tetragonal AgInS2(101) with an orthorhombic Ni2Ge(001) overlayer
functional: ML-r²SCAN+rVV10 with HSE06 band edges
remark: this method failed a lab check
p-SBH: 1.2 eV

cubic ZnAl2O4(110) with an orthorhombic Ru2Si(001) overlayer
functional: ML-r²SCAN+rVV10 with HSE06 band edges
remark: this method failed a lab check
p-SBH: 3.6 eV

monoclinic ZnSiO3(110) with a cubic Rh(100) overlayer, fit 2
functional: ML-r²SCAN+rVV10 with HSE06 band edges
remark: this method failed a lab check
p-SBH: 3.3 eV

cubic MgS(100) with a monoclinic Pt6Si5(001) overlayer
functional: ML-r²SCAN+rVV10 with HSE06 band edges
remark: this method failed a lab check
p-SBH: 2.3 eV

cubic ZnS(110) with a tetragonal V5Si3(101) overlayer
functional: ML-r²SCAN+rVV10 with HSE06 band edges
remark: this method failed a lab check
p-SBH: 2.3 eV

I41md NbP(001) on C2/m Lu2Si2O7(010)
functional: ML-r²SCAN+rVV10 with HSE06 band edges
remark: this method failed a lab check
p-SBH: 4.8 eV

GaSe(0001) [P-6m2] with a cubic Ir(110) overlayer
functional: ML-r²SCAN+rVV10 with HSE06 band edges
remark: this method failed a lab check
p-SBH: 1.2 eV

cubic GaN(100) with a cubic LaS(100) overlayer
functional: ML-r²SCAN+rVV10 with HSE06 band edges
remark: this method failed a lab check
p-SBH: 2.1 eV

cubic Ca3PN(110) with a cubic Pt(110) overlayer
functional: ML-r²SCAN+rVV10 with HSE06 band edges
remark: this method failed a lab check
p-SBH: 0.3 eV

P63/m Ti3Se4(10-10) on Pnma SrHfO3(010)
functional: ML-r²SCAN+rVV10 with HSE06 band edges
remark: this method failed a lab check
p-SBH: 4.3 eV

monoclinic Ga4GeO8(20-1) with a monoclinic Co2Al9(101) overlayer
functional: ML-r²SCAN+rVV10 with HSE06 band edges
remark: this method failed a lab check
p-SBH: 4.0 eV

Cmcm Hf3AlN(021) on Pnma SrH2(001)
functional: ML-r²SCAN+rVV10 with HSE06 band edges
remark: this method failed a lab check
p-SBH: 3.4 eV